# Machine-learning estimates for possibly hypothetical materials (not calculations)

a-Ta0.7Tm0.3O2.2 deposited on GaN | ML-r²SCAN with hybrid band edges (remark: a learned potential made the glass; this method failed a lab check; 4f levels left out) | ΔE_c (barrier for electrons): 1.5 eV
a-Ti0.6Ga0.4O1.8 deposited on 1L-MoS2 | ML-r²SCAN with hybrid band edges (remark: a learned potential made the glass; this method failed a lab check) | ΔE_c (barrier for electrons): 0.9 eV
a-Ta0.9Ga0.1O2.4 deposited on Si | ML-r²SCAN with hybrid band edges (remark: a learned potential made the glass; this method failed a lab check) | ΔE_c (barrier for electrons): 0.6 eV
a-Ge0.8Be0.2O1.8 deposited on 4H-SiC | ML-r²SCAN with hybrid band edges (remark: a learned potential made the glass; this method failed a lab check) | ΔE_c (barrier for electrons): 0.2 eV
a-Tb0.6Sc0.4O1.5 deposited on 4H-SiC | ML-r²SCAN with hybrid band edges (remark: a learned potential made the glass; this method failed a lab check; 4f levels left out) | ΔE_c (barrier for electrons): 0.1 eV
a-Al0.6Ge0.4O1.7 deposited on SiGe | ML-r²SCAN with hybrid band edges (remark: a learned potential made the glass; this method failed a lab check) | ΔE_c (barrier for electrons): 1.3 eV
a-ZnO deposited on Si | ML-r²SCAN with hybrid band edges (remark: a learned potential made the glass; this method failed a lab check) | ΔE_c (barrier for electrons): -0.9 eV
a-ZrO1.22N0.52 deposited on 4H-SiC | ML-r²SCAN with hybrid band edges (remark: a learned potential made the glass; this method failed a lab check) | ΔE_c (barrier for electrons): -0.4 eV
a-DyNbO4 deposited on 1L-MoS2 | ML-r²SCAN with hybrid band edges (remark: a learned potential made the glass; this method failed a lab check; 4f levels left out) | ΔE_c (barrier for electrons): 1.7 eV
a-Sc0.6Sr0.4O0.79N0.34 deposited on 4H-SiC | ML-r²SCAN with hybrid band edges (remark: a learned potential made the glass; this method failed a lab check) | ΔE_c (barrier for electrons): 0.0 eV
a-La0.7Be0.3O1.35 deposited on 4H-SiC | ML-r²SCAN with hybrid band edges (remark: a learned potential made the glass; this method failed a lab check) | ΔE_c (barrier for electrons): 0.5 eV
a-Ga0.9Zn0.1O1.45 deposited on GaN | ML-r²SCAN with hybrid band edges (remark: a learned potential made the glass; this method failed a lab check) | ΔE_c (barrier for electrons): 0.3 eV
a-Y0.7La0.3O1.5 deposited on GaN | ML-r²SCAN with hybrid band edges (remark: a learned potential made the glass; this method failed a lab check) | ΔE_c (barrier for electrons): 1.5 eV
a-Y0.8Si0.2O1.16N0.29 deposited on GaN | ML-r²SCAN with hybrid band edges (remark: a learned potential made the glass; this method failed a lab check) | ΔE_c (barrier for electrons): 1.6 eV
a-Y0.8Sc0.2O1.5 deposited on GaN | ML-r²SCAN with hybrid band edges (remark: a learned potential made the glass; this method failed a lab check) | ΔE_c (barrier for electrons): 1.4 eV
a-Zr0.9Ti0.1O2 deposited on 4H-SiC | ML-r²SCAN with hybrid band edges (remark: a learned potential made the glass; this method failed a lab check) | ΔE_c (barrier for electrons): 0.1 eV
a-Ta0.9Be0.1O2.01N0.22 deposited on GaN | ML-r²SCAN with hybrid band edges (remark: a learned potential made the glass; this method failed a lab check) | ΔE_c (barrier for electrons): 1.1 eV
a-Si0.8Ge0.2O2 deposited on 4H-SiC | ML-r²SCAN with hybrid band edges (remark: a learned potential made the glass; this method failed a lab check) | ΔE_c (barrier for electrons): 2.2 eV
a-Si0.6Ho0.4O1.8 deposited on Ga2AsSb | ML-r²SCAN with hybrid band edges (remark: a learned potential made the glass; this method failed a lab check; 4f levels left out) | ΔE_c (barrier for electrons): 3.3 eV
a-Ta0.9Al0.1O2.4 deposited on Si | ML-r²SCAN with hybrid band edges (remark: a learned potential made the glass; this method failed a lab check) | ΔE_c (barrier for electrons): 0.6 eV
a-Si2Y2O7 deposited on Ge7Sn | ML-r²SCAN with hybrid band edges (remark: a learned potential made the glass; this method failed a lab check) | ΔE_c (barrier for electrons): 3.7 eV
a-Y0.6B0.4O1.5 deposited on 4H-SiC | ML-r²SCAN with hybrid band edges (remark: a learned potential made the glass; this method failed a lab check) | ΔE_c (barrier for electrons): 1.0 eV
a-Ti0.8Sm0.2O1.9 deposited on GaN | ML-r²SCAN with hybrid band edges (remark: a learned potential made the glass; this method failed a lab check; 4f levels left out) | ΔE_c (barrier for electrons): 0.8 eV
amorphous Sc0.6La0.4O1.5 on GaAs | ML-r²SCAN with hybrid band edges (remark: a learned potential made the glass; this method failed a lab check) | ΔE_c (barrier for electrons): 2.0 eV
a-Mg0.6Zr0.4O1.4 deposited on 4H-SiC | ML-r²SCAN with hybrid band edges (remark: a learned potential made the glass; this method failed a lab check) | ΔE_c (barrier for electrons): 0.5 eV
amorphous Al0.7Hf0.3O1.2N0.3 on 4H-SiC | ML-r²SCAN with hybrid band edges (remark: a learned potential made the glass; this method failed a lab check) | ΔE_c (barrier for electrons): 0.8 eV
amorphous SmBO3 on monolayer WS2 | ML-r²SCAN with hybrid band edges (remark: a learned potential made the glass; this method failed a lab check; 4f levels left out) | ΔE_c (barrier for electrons): 2.9 eV
amorphous Sm0.9Zr0.1O1.55 on GaN | ML-r²SCAN with hybrid band edges (remark: a learned potential made the glass; this method failed a lab check; 4f levels left out) | ΔE_c (barrier for electrons): 1.3 eV
a-Si0.7Sn0.3O2 deposited on GaN | ML-r²SCAN with hybrid band edges (remark: a learned potential made the glass; this method failed a lab check) | ΔE_c (barrier for electrons): 1.1 eV
a-Al0.8Sm0.2O1.5 deposited on Si | ML-r²SCAN with hybrid band edges (remark: a learned potential made the glass; this method failed a lab check; 4f levels left out) | ΔE_c (barrier for electrons): 1.7 eV
a-Nd0.6Si0.4S1.7 deposited on InGaP2 | ML-r²SCAN with hybrid band edges (remark: a learned potential made the glass; this method failed a lab check; 4f levels left out) | ΔE_c (barrier for electrons): 1.4 eV
a-La0.5Si0.5O1.5N0.17 deposited on 1L-WS2 | ML-r²SCAN with hybrid band edges (remark: a learned potential made the glass; this method failed a lab check) | ΔE_c (barrier for electrons): 2.9 eV